Surrogate-model predictions

zinc-blende GaAs, Ga–Cl complex (Ga_i–Cl_As) by ML-estimated HSE06 hybrid DFT => pairing energy for Cl_As× + Ga_i• + 2 e⁻ → (Cl_As-Ga_i)′ (energy released on pairing) 1.12 eV
zincite (ZnO), S–Al complex (S_O–Al_Zn) by estimated HSE06 hybrid DFT => pairing energy for n-type limit, EF = Ec (energy released on pairing) -0.33 eV
quartz (SiO2) (space group P3221, #154), Sb–B complex (Sb_Si–B_Si) by ML-HSE06 hybrid DFT (remark: shallow levels aren't counted) => (0/2-) thermodynamic transition level above the valence band edge 5.64 eV
monoclinic HfO2 (space group P21/c, #14), N–Be complex (N_O–Be_Hf) by estimated HSE06 hybrid DFT (remark: shallow levels aren't counted) => (3+/2+) thermodynamic transition level above the valence band edge 1.48 eV
cubic Y2O3, Sb–Be complex (Sb_Y–Be_Y) by surrogate HSE06 hybrid DFT (remark: shallow levels aren't counted) => (2+/+) thermodynamic transition level below the conduction band edge 4.8 eV
zircon-type HfSiO4, vacancy–Y complex (Vac_Hf–Y_Si) by estimated HSE06 hybrid DFT (remark: shallow levels aren't counted) => (+/0) thermodynamic transition level below the conduction band edge 6.33 eV
bulk 2H-WSe2 (space group P63/mmc, #194), Pt_i diffusion, q=+2 by ML-HSE06 hybrid DFT => migration barrier 1.31 eV
zinc-blende InP (space group F-43m), Fe on In's site next to Te on P's site by ML-estimated HSE06 hybrid DFT => pairing energy for Fe_In′ + Te_P• → (Fe_In-Te_P)× (energy released on pairing) 0.63 eV
2H-WS2 (space group P63/mmc), Ba on W's site next to Se on S's site by surrogate HSE06 hybrid DFT (remark: shallow levels aren't counted) => (-/2-) thermodynamic transition level above the valence band edge 0.85 eV
zinc-blende CdTe (space group F-43m), interstitial H next to interstitial N by estimated HSE06 hybrid DFT => pairing energy for neutral defects (energy released on pairing) 2.27 eV
cubic ZnSe, vacancy–Ti complex (Vac_Zn–Ti_Zn) by estimated HSE06 hybrid DFT (remark: shallow levels aren't counted) => (+/0) thermodynamic transition level above the valence band edge 0.07 eV
C (space group Fd-3m), Bi on C's site next to Zn on C's site by surrogate HSE06 hybrid DFT (remark: shallow levels aren't counted) => (+/0) thermodynamic transition level above the valence band edge 2.4 eV
sinoite (Si2N2O), Y–P complex (Y_Si–P_Si) by estimated HSE06 hybrid DFT => pairing energy for neutral defects (energy released on pairing) 5.32 eV
wurtzite AlN (space group P63mc, #186), Zr–Mn complex (Zr_Al–Mn_Al) by ML-estimated HSE06 hybrid DFT => pairing energy for Mn_Al• + Zr_Al• → (Mn_Al-Zr_Al)•• (energy released on pairing) -0.34 eV
bixbyite In2O3 (space group Ia-3, #206), Mn–K complex (Mn_i–K_In) by ML-predicted HSE06 hybrid DFT (remark: shallow levels aren't counted) => (3+/2+) thermodynamic transition level above the valence band edge 0.21 eV
cubic CeO2, Ag on Ce's site next to Sn on Ce's site by ML-HSE06 hybrid DFT => pairing energy for Ag_Ce′ + Sn_Ce× → (Ag_Ce-Sn_Ce)′ (energy released on pairing) 0.48 eV
alpha-GaN, Zr–P complex (Zr_Ga–P_Ga) by estimated HSE06 hybrid DFT (remark: shallow levels aren't counted) => (3+/+) thermodynamic transition level above the valence band edge 2.32 eV
corundum Al2O3 (space group R-3c, #167), vacancy-mediated Si diffusion on the O sublattice, q=0 by estimated HSE06 hybrid DFT => migration barrier 3.6 eV
4H-SiC (space group P63mc), B on Si's site next to interstitial Fe by ML-HSE06 hybrid DFT => pairing energy for B_Si′ + Fe_i× → (B_Si-Fe_i)′ (energy released on pairing) 0.55 eV
CuAu-I ordered InGaAs2, Mn–Al complex (Mn_i–Al_In), ordered alloy by ML-HSE06 hybrid DFT (remark: shallow levels aren't counted) => (2+/+) thermodynamic transition level above the valence band edge 0.25 eV
h-BN (space group P63/mmc), Cd on B's site next to F on N's site by ML-estimated HSE06 hybrid DFT => pairing energy for neutral defects (energy released on pairing) 5.01 eV
diamond-cubic Si (space group Fd-3m, #227), vacancy-mediated W diffusion on the Si sublattice, q=0 by surrogate r2SCAN meta-GGA => migration barrier 2.28 eV
2H-MoS2 (space group P63/mmc, #194), Y–O complex (Y_Mo–O_S) by surrogate HSE06 hybrid DFT (remark: shallow levels aren't counted) => (-/2-) thermodynamic transition level above the valence band edge 0.78 eV
HfZrO4 (space group Pc, #7), La–B complex (La_Hf–B_Hf), ordered alloy by surrogate HSE06 hybrid DFT (remark: shallow levels aren't counted) => (2-/4-) thermodynamic transition level above the valence band edge 5.47 eV